Surrogate-model predictions

With surrogate r²SCAN+rVV10, we obtain for a ZrH2 (112) [I4/mmm]/Si (100) [Fd-3m] junction (remark: this method failed a lab check: work of separation) an ideal work of separation of 2 J m-2.

With surrogate r²SCAN+rVV10, we obtain for a Pd (100) [Fm-3m]/ScPt3 (100) [Pm-3m] junction an ideal work of separation of 4.9 J m-2.

With surrogate r²SCAN+rVV10, we obtain for a SrGa2Te4 (010) [Cccm]/HfSiO4 (100) [I4_1/amd] junction an ideal work of separation of 0.7 J m-2.

With surrogate r²SCAN+rVV10, we obtain for a LuIr2 (111) [Fd-3m]/TaBO4 (110) [I4_1/amd] junction (remark: this method failed a lab check: work of separation) an ideal work of separation of 2.7 J m-2.

With surrogate r²SCAN+rVV10, we obtain for P-3m1 Ag2F(10-10) on P212121 BaGeO3(001) (remark: this method failed a lab check: work of separation) an ideal work of separation of 1 J m-2.

Calculations on a NbP (001) [I4_1md]/La2O3 (0001) [P-3m1] junction with surrogate r²SCAN+rVV10 (remark: this method failed a lab check: work of separation) yield an ideal work of separation of 2.2 J m-2.

With surrogate r²SCAN+rVV10, we obtain for a Nb3Au (110) [Pm-3n]/Mg (0001) [P6_3/mmc] junction an ideal work of separation of 2.6 J m-2.

With surrogate r²SCAN+rVV10, we obtain for a HoMg (110) [Pm-3m]/ZrIr3 (100) [Pm-3m] junction an ideal work of separation of 4.4 J m-2.

With surrogate r²SCAN+rVV10, we obtain for a TaB2 (0001) [P6/mmm]/YCu5 (10-10) [P6/mmm] junction an ideal work of separation of 3.6 J m-2.

Calculations on a CoSi2 (111) [Fm-3m]/HoRh (111) [Pm-3m] junction with surrogate r²SCAN+rVV10 yield an ideal work of separation of 3.9 J m-2.

With surrogate r²SCAN+rVV10, we obtain for a TaSi2 (10-10) [P6_422]/CuCl (110) [F-43m] junction (remark: this method failed a lab check: work of separation) an ideal work of separation of 1.9 J m-2.

Calculations on a TmMg (110) [Pm-3m]/Nb3Te (110) [Pm-3n] junction with surrogate r²SCAN+rVV10 yield an ideal work of separation of 3.1 J m-2.

Calculations on an YP (100) [Fm-3m]/PtCoO2 (0001) [R-3m] junction with surrogate r²SCAN+rVV10 yield an ideal work of separation of 4.1 J m-2.

With surrogate r²SCAN+rVV10, we obtain for an Ir3Ge7 (110) [Im-3m]/BaPd (010) [Cmcm] junction an ideal work of separation of 1.8 J m-2.

Calculations on a Co2AlSi2 (11-20) [P-3m1]/TiSe (10-10) [P6_3/mmc] junction with surrogate r²SCAN+rVV10 yield an ideal work of separation of 1.7 J m-2.

With surrogate r²SCAN+rVV10, we obtain for a Cu3Au (100) [Pm-3m]/RuAl (111) [Pm-3m] junction an ideal work of separation of 4.1 J m-2.